Task: estimate the ML-r²SCAN result for MoAlNaO5 (Fmm2, No. 42).
Answer: SOC-corrected cohesive energy 5.5 eV atom⁻¹

Task: estimate the ML-r²SCAN result for Hf7Zn11Ge8Rh12 (I-4m2, No. 119).
Answer: reflectance at 650 nm 51 %

Q: What does ML-r²SCAN give for ReSc3P3 (P6322, No. 182)?
A: The largest atomic magnetic moment is 0.27 μB.

Q: What does ML-r²SCAN give for SnBaN2 (P4/nmm, No. 129)?
A: The effective mass of holes in the a–b plane is 1.1 m_e.